Values estimated by a neural network for materials that may not exist

ML-r2SCAN+rVV10 predicts that a film of osmium(0001) on YB-terminated aluminium diboride-type yttrium diboride (11−21) (remark: this method failed a lab check) has an interfacial work of separation of 3.89 J/m².
ML-DFT-HSE06 gives W_Sr in SnSrCs2O3 in P21/m (remark: further charges may be stable) a (0/-) CTL above the VBM of 2.83 eV.
ML-DFT-r2SCAN gives Cu3Cr2O9 in P-1 (at 300 K) a κ_lat without phonon-isotope scattering of 1.58 W m-1 K-1.
an ML model of a dielectric-dependent hybrid + SOC gives β-Al1.25In0.25Ga0.5O3/β-Al0.75In0.25GaO3 on β-Al0.25Ga1.75O3(010) (remark: this method failed a lab check) a valence band offset (β-Al1.25In0.25Ga0.5O3 relative to β-Al0.75In0.25GaO3) of -0.16 eV.
an ML model of a dielectric-dependent hybrid + SOC gives the Pb0.5Ca0.5HfO3/KSb0.75Ta0.25O3 heterojunction on a (001) KTaO3 substrate (remark: this method failed a lab check) a valence band offset (Ca0.5Pb0.5HfO3 relative to KTa0.25Sb0.75O3) of 1.55 eV.
ML-r2SCAN with HSE06 band edges gives gallium arsenide (100) covered by yttrium monotelluride (remark: this method failed a lab check) an n-type SBH of 0.51 eV.
ML-r2SCAN+rVV10 with HSE06 band edges predicts that rhombohedral Ba2BiSbO6(10-14) on a cubic germanium telluride (110) substrate has a valence band offset (Ba2BiSbO6 relative to GeTe) of -2.01 eV.
ML-r2SCAN+rVV10 predicts that monolayer ZrS2 on Td-MoTe2 has a work of separation without relaxation of 0.27 J/m².
ML-r2SCAN with HSE06's shift gives non-crystalline Bi23.1Ti10.6La4.2O62.1 (remark: a learned potential made the glass; this method failed a lab check) an estimated Tauc gap of 3.45 eV.
ML-r2SCAN+rVV10 predicts that two-layer MnGa2Se4 (remark: this method failed a lab check) has a work of adhesion of 0.268 J/m².
ML-r2SCAN+rVV10 gives BaNaMn3CuTe2S4 in P1 a direction-averaged coefficient of linear thermal expansion (CLTE) at 300 K of 13.7 ×10⁻⁶ K⁻¹.
ML-DFT-HSE06 predicts that In5B7O18 in P-31m has an estimated electronic band gap of 4.80 eV.
ML-DFT-r2SCAN gives V2TaP in I4/mmm an estimated electronic band gap of 0.00 eV.
ML-HSE06 + SOC predicts that InP/Hg0.125Mg0.875Se on InP(110) (remark: this method failed a lab check) has a conduction band offset (Hg0.125Mg0.875Se relative to InP) of 0.35 eV.
ML-r2SCAN+rVV10 predicts that cubic lithium chloride (100) on top of tetragonal lead titanate (100) (remark: this method failed a lab check) has an interfacial work of separation of 0.85 J/m².
ML-DFT-r2SCAN gives ZnZr2 (112) in I4/mmm a vacuum work function of 3.59 eV.